## BeS(100) [F-43m] on a SnO2(100) [P42/mnm] substrate, coincidence cell 2
ML-r2SCAN+rVV10 results
remark: this method failed a lab check
W_sep: 1.4 J m-2

## IrLaO4 (P21/c), (1 0 0) surface plane
ML-r2SCAN results
surface energy: 0.9 J m-2

## Au2Ti5C3 (R-3m), single Au ↔ Ti site swap, charge: 0
ML-r2SCAN results
antisite pair formation energy (nearby sites): 3.3 eV

## VY3Li4O8 (C2)
ML-r2SCAN+U results
electron effective mass: 12 m_e

## CuGe2IrPt (I4mm)
ML-r2SCAN results
estimated energy gap: 0.0 eV

## melt-quenched amorphous 77SiO2-23TiO2 (mol%)
an ML model of a learned potential results
density ρ: 2.4 g cm⁻³

## LuF3 (R-3c), neutral Lu vacancy, Lu-rich
ML-r2SCAN results
E_f: 16.5 eV

## LaSe(100) [Fm-3m] on a RuAl(110) [Pm-3m] substrate
ML-r2SCAN+rVV10 results
remark: this method failed a lab check
W_sep: 2.2 J m-2

## BeHf3B5 (P-62m), single B ↔ Hf site swap, charge: 0
ML-r2SCAN results
antisite pair formation energy (nearby sites): 11.1 eV

## Ca3SnO (Pm-3m), Er on Ca's site, in the growth that favours it most
ML-r2SCAN with HSE06 band edges results
remark: further charges may be stable
formation energy with the Fermi level at midgap: 0.2 eV

## Ni5Os (Cc)
ML-r2SCAN results
formation energy from the elements: 0.1 eV atom⁻¹

## LiN3·H2O (P63/mcm)
ML-G0W0 with spin-orbit coupling results
estimated energy gap: 6.9 eV